Surrogate-model predictions

According to estimated r²SCAN+rVV10, P-6m2 MoP(10-10) on P63/mmc ZrNi3(10-10) has an ideal work of separation of 4.07 J/m^2. According to estimated r²SCAN+rVV10, P-3m1 Sc2C(01-11) on R-3m NaLuS2(10-14) (remark: this method failed a lab check: work of separation) has an ideal work of separation of 0.89 J/m^2. According to estimated r²SCAN+rVV10, orthorhombic SrN$_6$(113) covered by hexagonal ruthenium(10-11) (remark: this method failed a lab check: work of separation) has an ideal work of separation of 1.13 J/m^2. At the estimated r²SCAN+rVV10 level, orthorhombic germanium selenide (100) covered by hexagonal manganese arsenide (10-10) (remark: this method failed a lab check: work of separation) shows an ideal work of separation of 0.45 J/m^2. At the estimated r²SCAN+rVV10 level, tetragonal tin dioxide (100) covered by cubic magnesium stannide (110) shows an ideal work of separation of 1.91 J/m^2. At the estimated r²SCAN+rVV10 level, tetragonal lutetium phosphate (110) covered by wurtz-stannite Cu$_2$CdSiS$_4$(110) shows an ideal work of separation of 0.56 J/m^2. At the estimated r²SCAN+rVV10 level, Fm-3m Al(100) on P63/mmc Mg(10-10) shows an ideal work of separation of 1.58 J/m^2. According to estimated r²SCAN+rVV10, hexagonal tungsten carbide (11-20) covered by cubic yttrium phosphide (100) has an ideal work of separation of 2.22 J/m^2. At the estimated r²SCAN+rVV10 level, P63mc MoN(10-11) on R-3m SnSb2Te4(0001) (remark: this method failed a lab check: work of separation) shows an ideal work of separation of 1.37 J/m^2. At the estimated r²SCAN+rVV10 level, cubic indium antimonide (110) covered by tetragonal scandium vanadate (101) shows an ideal work of separation of 0.46 J/m^2. At the estimated r²SCAN+rVV10 level, R-3m Sb(01-15) on R-3m CaUO4(01-12) (remark: this method failed a lab check: work of separation) shows an ideal work of separation of 0.39 J/m^2. At the estimated r²SCAN+rVV10 level, NaTl-type LiGa(111) covered by titanium disilicide (021) [Cmcm] shows an ideal work of separation of 1.48 J/m^2. At the estimated r²SCAN+rVV10 level, D03 triiron aluminide (110) covered by orthorhombic Ta$_5$B$_6$(010) shows an ideal work of separation of 5.7 J/m^2. According to estimated r²SCAN+rVV10, rock-salt potassium iodide (110) covered by bcc chromium(110) (remark: this method failed a lab check: work of separation) has an ideal work of separation of 0.67 J/m^2. According to estimated r²SCAN+rVV10, cubic cadmium sulfide (110) covered by cubic iron(II,III) oxide (110) (remark: this method failed a lab check: work of separation) has an ideal work of separation of 1.04 J/m^2. According to estimated r²SCAN+rVV10, Pm-3m HoRh(110) on Ccce AuSn4(010) has an ideal work of separation of 2.05 J/m^2. According to estimated r²SCAN+rVV10, layered antiperovskite Na$_4$OI$_2$(001) covered by hexagonal rhenium(10-10) (remark: this method failed a lab check: work of separation) has an ideal work of separation of 0.69 J/m^2. According to estimated r²SCAN+rVV10, cubic iridium(111) covered by antifluorite dirhodium phosphide (111) has an ideal work of separation of 3.59 J/m^2. At the estimated r²SCAN+rVV10 level, orthorhombic scandium monosilicide (111) covered by kagome CoSn(10-10) shows an ideal work of separation of 2.64 J/m^2. At the estimated r²SCAN+rVV10 level, titanium nitride (001) on a TiAl-terminated Ti$_3$AlC(001) (antiperovskite type) substrate (remark: this method has passed no lab check, and failed one on pairs that react) shows an ideal work of separation of 1.75 J/m^2. According to estimated r²SCAN+rVV10, Fm-3m TbAs(100) on Cmcm ZrSi(010) has an ideal work of separation of 1.33 J/m^2. At the estimated r²SCAN+rVV10 level, cubic tantalum carbide (100) covered by cubic lanthanum antimonide (100) shows an ideal work of separation of 1.05 J/m^2. According to estimated r²SCAN+rVV10, P6/mmm NdGa2(10-11) on P63mc ZnO(0001)A (remark: this method failed a lab check: work of separation) has an ideal work of separation of 2.73 J/m^2. According to estimated r²SCAN+rVV10, trigonal boron oxide (01-11) covered by tetragonal molybdenum disilicide (001) (remark: this method failed a lab check: work of separation) has an ideal work of separation of 0.63 J/m^2.